Estimated by a model fitted to DFT

[surrogate HSE06] HfO2 (space group Pca21), Fe on interstitial sites, q = +2, polar orthorhombic: migration enthalpy = 2.75 eV